Rough figures, taken from calculations and perturbed at random

quartz (SiO<sub>2</sub>) [P3<sub>2</sub>21, trigonal], zirconium substituting for silicon complexed with an oxygen interstitial (Zr<sub>Si</sub>–O<sub>i</sub>) by approximate DFT-HSE06 => pair binding energy for E<sub>F</sub> = E<sub>v</sub> + E<sub>g</sub>/2 (> 0 is attractive) 0.75 eV
hexagonal BN, carbon substituting for boron complexed with a nitrogen-on-boron antisite defect (CB–NB) by approximate DFT-HSE06 => pair binding energy for (C<sub>B</sub>-N<sub>B</sub>)<sup>2+</sup> from C<sub>B</sub><sup>+</sup> + N<sub>B</sub><sup>+</sup> (> 0 is attractive) -1.76 eV
CuAu-type InGaAs<sub>2</sub>, tin substituting for indium complexed with an indium-site vacancy (SnIn–VIn), chemically ordered alloy by approximate DFT-HSE06 (remark: Sn_In–v_In can rearrange into a lower defect) => (0/-) charge transition level above the VBM 0.26 eV
Si-I, substitutional carbon complexed with copper at an interstitial site (C<sub>Si</sub>–Cu<sub>i</sub>) by approximate DFT-HSE06 (remark: the host may rearrange around C_Si–Cu_i(-1)) => (+/-) charge transition level above the VBM 0.72 eV
bixbyite In<sub>2</sub>O<sub>3</sub> [Ia-3, cubic], zinc interstitial migration, +2 charge state by approximate DFT-r2SCAN => migration barrier for 3D diffusion 0.33 eV
4H-SiC, aluminum substituting for silicon complexed with a silicon-on-carbon antisite defect (AlSi–SiC) by approximate DFT-HSE06 (remark: Al_Si–Si_C(+4) may not be converged) => (4+/+) charge transition level above the VBM -0.53 eV
HfO<sub>2</sub> [Pca2<sub>1</sub>, orthorhombic], titanium substituting for hafnium complexed with hydrogen at an interstitial site (Ti<sub>Hf</sub>–H<sub>i</sub>) by approximate DFT-HSE06 => (2+/+) charge transition level above the VBM 0.59 eV
rutile SnO<sub>2</sub> [P4<sub>2</sub>/mnm, tetragonal], gallium substituting for tin complexed with indium substituting for tin (GaSn–InSn) by approximate DFT-HSE06 (remark: the host may rearrange around Ga_Sn–In_Sn(0)) => pair binding energy for (Ga<sub>Sn</sub>-In<sub>Sn</sub>)<sup>0</sup> from Ga<sub>Sn</sub><sup>0</sup> + In<sub>Sn</sub><sup>0</sup> (> 0 is attractive) 1.31 eV